A fitted model's guesses for possibly hypothetical materials (not simulated directly)

Calculations on paired S-on-Cs and Cs-on-S antisites in orthorhombic CsP₂S₆Tl (space group Pmmn) (charge: 0) with ML-DFT (r2SCAN) yield a site-exchange energy for two neighboring atoms of 2.77 eV. With ML-DFT (r2SCAN), we obtain for Pt and Ga on each other's sites in Ga2Pt (space group I4/mmm) (charge: 0) a site-exchange energy for two neighboring atoms of 1.53 eV.